Surrogate-model predictions for possibly hypothetical materials (not calculations):

[ML-GW (G₀W₀@r2SCAN)] calcium hafnium sulfide [No. 62]: estimated bandgap = 2.70 eV
[ML-HSE06] Cl6 Cs2 Eu1 [No. 132]: estimated bandgap = 0.05 eV
[ML-HSE06] Al1 Ga1 Hf3 K3 P5 S23 [No. 16]: estimated bandgap = 3.20 eV
[ML-HSE06] K2 O6 Ru1 Ta1 [No. 65]: estimated bandgap = 1.59 eV
[ML-HSE06] InGeCN [P63mc]: estimated bandgap = 1.66 eV
[ML-HSE06] LaFe(BO3)2 [R-3]: estimated bandgap = 3.86 eV
[ML-HSE06] MgZnSnSiAs4 [I-4]: estimated bandgap = 1.49 eV
[ML-HSE06] C₅H₉NdN₂O₈ [No. 20] (remark: 4f levels left out): estimated bandgap = 6.41 eV
[ML-HSE06] Ca3AuPb4 [Pmmn]: estimated bandgap = 0.00 eV
[ML-HSE06] In4 Mg1 O36 P12 [No. 1]: estimated bandgap = 5.37 eV
[ML-HSE06] Hg3 O14 Tm6 Zn2 [No. 216] (remark: 4f levels left out): estimated bandgap = 2.40 eV
[ML-HSE06] Al1 C3 La1 O9 [No. 2]: estimated bandgap = 6.85 eV
[ML-HSE06] KAu(NO3)4 [P21/c]: estimated bandgap = 4.05 eV
[ML-HSE06] BaCa2La2AlPd5 [R3m]: estimated bandgap = 0.00 eV
[ML-GW (G₀W₀@r2SCAN)] Gd1 Ge26 Sb1 Si26 [No. 160]: estimated bandgap = 0.86 eV
[ML-HSE06] Ba1 O6 Pb1 Ti2 [No. 156]: estimated bandgap = 3.53 eV
[ML-HSE06] Cl1 F3 H2 La2 [No. 156]: estimated bandgap = 5.81 eV
[ML-HSE06] Mo16 O55 Se8 Te1 [No. 1]: estimated bandgap = 1.50 eV
[ML-HSE06] Cr1 Mo1 O4 Zn1 [No. 74]: estimated bandgap = 2.57 eV
[ML-GW (G₀W₀@r2SCAN)] N3 P1 Sr2 [No. 2]: estimated bandgap = 4.10 eV
[ML-HSE06] H17 O3 P3 Si11 [No. 7]: estimated bandgap = 4.03 eV
[ML-HSE06] As1 Ba2 In1 O6 [No. 2]: estimated bandgap = 3.54 eV
[ML-HSE06] Ag1 Ba1 Gd1 Mg6 Se10 [No. 15]: estimated bandgap = 0.75 eV
[ML-HSE06] Na4 Pd3 Pt3 Se12 [No. 12]: estimated bandgap = 1.20 eV
[ML-DD-RSH-CAM with r2SCAN's spin-orbit coupling] Fr3 H6 Ir1 [No. 174]: estimated bandgap = 4.85 eV
[ML-HSE06] LaMg3As3 [P41212]: estimated bandgap = 1.61 eV
[ML-HSE06] Cs6 Np1 O6 [No. 148]: estimated bandgap = 3.48 eV
[ML-HSE06] Br1 I1 Mg1 Te2 Zr1 [No. 156]: estimated bandgap = 0.43 eV
[an ML model of an optimally tuned hybrid with spin-orbit coupling] Mg1 O6 Sn1 Tb2 [No. 14] (remark: 4f levels left out): estimated bandgap = 6.74 eV
[an ML model of an optimally tuned hybrid] Al1 Mg1 O4 Sc1 [No. 62]: estimated bandgap = 7.50 eV
[ML-HSE06] Mn2GeV3(PO4)6 [C2/m]: estimated bandgap = 2.13 eV
[ML-HSE06] Np2 Pd1 Rb1 Se4 [No. 18]: estimated bandgap = 0.23 eV